Estimates, from a fitted model

Columns: ML-estimated bandgap [eV]; ML-estimated thermal conductivity [W/(cm K)]
DyP2BiO8 = 4.4 0.0204
Rb₂AgBi(IBr₂)₂ = 2.1 0.00315
GeS0.2Se0.8 (Pnma) = 1.3 0.0146
Gd₂.₇B₀.₃Sb₅O₁₂ = 3.3 0.0159
BaSmLi₀.₀₂Ag₀.₉₈I₃ = 1.9 0.00405
RbTb₂AgSe₄ (Cmcm, No. 63) = 1.8 0.0111
Tl2B2S6.3Te0.7 = 2.2 0.0071
Cs₂BiP₂S₇ (C2/c, No. 15) = 2.1 0.0061
Be0.5Sr0.5O = 6.1 0.0440
Cs₂HgPd₀.₉₂Ni₀.₀₈Cl₆ = 2.1 0.0053
Cs0.9K0.1Cd4In5Se12 = 1.7 0.0098
MgCo₂SnS₄ = 0.9 0.0199
NaH4F5 = 11.2 0.0256
KVLi₂S₄ = 2.1 0.0164
Ga₀.₉In₀.₁As₀.₁₃₄Sb₀.₈₆₆ = 0.61 0.057
Te(RuO₂)₂ (P4₂/mbc, No. 135) = 1.0 0.0432
BiOBr0.9I0.1 = 2.3 0.0088
Sr₂CdSeO₆ = 3.8 0.0206
HfGeSe₄ = 1.3 0.0123
NdCu₀.₉₅Co₀.₀₅O₂ = 3.0 0.0339
MnPS₀.₆Se₂.₄ = 2.5 0.060
FeNbSe4 = 0.56 0.0367
AgCl₀.₇₅F₀.₂₅ = 3.0 0.0059
BaLaS₆Sn₂ (Pmc2₁, No. 26) = 1.5 0.0068
AlV(GeO₄)₂ = 3.6 0.0398
In₁.₇₆Cu₀.₂₄Se₂.₉ = 1.2 0.0195
Ba2SnTe2Se2 = 1.3 0.0068
K₂Cu(SeO₃)₂ (R3̄m, No. 166) = 2.7 0.0185
K3CuI4NO3 = 1.8 0.0076
Ca₂CdSO₆ = 5.0 0.0202
Mo₀.₀₆W₀.₉₄Se₂ = 1.6 0.266
PbNbO₂Cl = 1.5 0.0345